| Compound | Symmetry | Functional | Result |
|---|---|---|---|
| D03 Co$_3$Fe | - | ML-DFT (r2SCAN) | direction-averaged coefficient of linear thermal expansion (CLTE) at 300 K 9.1 ×10⁻⁶ K⁻¹ |
| dinickel phosphide (Ni$_2$P) | I4/mcm, no. 140 | ML-DFT (r2SCAN) | direction-averaged coefficient of linear thermal expansion (CLTE) at 300 K 13.2 ×10⁻⁶ K⁻¹ |
| BeFe$_4$Ir$_2$Ni$_{11}$ | Pnma, no. 62 | ML-r2SCAN, quasi-harmonic to first order | mean linear thermal expansion coefficient at 300 K from r2SCAN 10.1 ×10⁻⁶ K⁻¹ |
| Mg$_3$O$_4$Zn | I$\bar{4}$3m, no. 217 | ML-DFT (r2SCAN) | direction-averaged coefficient of linear thermal expansion (CLTE) at 300 K 11.0 ×10⁻⁶ K⁻¹ |
| Ni$_9$P$_2$Sn | P$\bar{3}$m1, no. 164 | ML-DFT (r2SCAN) | direction-averaged coefficient of linear thermal expansion (CLTE) at 300 K 12.7 ×10⁻⁶ K⁻¹ |
| distrontium magnesium disilicate (Sr$_2$MgSi$_2$O$_7$) | P$\bar{4}$2$_1$m, no. 113 | ML-r2SCAN, quasi-harmonic to first order | mean linear thermal expansion coefficient at 300 K from r2SCAN 9.0 ×10⁻⁶ K⁻¹ |
| Nb3ZnB8 | P6/mmm | ML-r2SCAN, quasi-harmonic to first order | mean linear thermal expansion coefficient at 300 K from r2SCAN 7.4 ×10⁻⁶ K⁻¹ |
| Nb4N | Cmce | ML-DFT (r2SCAN) | direction-averaged coefficient of linear thermal expansion (CLTE) at 300 K 5.6 ×10⁻⁶ K⁻¹ |
| V$_3$W$_5$ | Im$\bar{3}$m, no. 229 | ML-r2SCAN, quasi-harmonic to first order | mean linear thermal expansion coefficient at 300 K from r2SCAN 5.4 ×10⁻⁶ K⁻¹ |
| Ir$_4$Nb$_4$Si$_7$ | I4/mmm, no. 139 | ML-r2SCAN, quasi-harmonic to first order | mean linear thermal expansion coefficient at 300 K from r2SCAN 7.0 ×10⁻⁶ K⁻¹ |
| Ra2UZrO6 | Fm-3m | ML-r2SCAN+U | direction-averaged coefficient of linear thermal expansion (CLTE) at 300 K 7.6 ×10⁻⁶ K⁻¹ |
| LaPdSb$_2$ | P4/nmm, no. 129 | ML-r2SCAN, quasi-harmonic to first order | mean linear thermal expansion coefficient at 300 K from r2SCAN 15.0 ×10⁻⁶ K⁻¹ |